# Machine-learning estimates for known or invented materials (not calculations)

Calculations on single-layer WSSe (S side down)/RuAl(110) with ML-r2SCAN+rVV10 with HSE06 band edges (remark: this method failed a lab check) yield an electron Schottky barrier of 0.70 eV. With ML-r2SCAN+rVV10 with HSE06 band edges, we obtain for single-layer phosphorene/Pt(111) (remark: this method failed a lab check) an electron Schottky barrier of 0.37 eV.